Values estimated by a neural network for possibly hypothetical materials:

A (401) slab of CaGd3Lu4N8 (Cmmm, #65) was studied in ML-r²SCAN, where its surface energy σ equals 1.14 J m⁻².
GaP(110) covered by La5Si3 was studied in ML-r²SCAN, where its interfacial energy γ equals -1.01 J m⁻².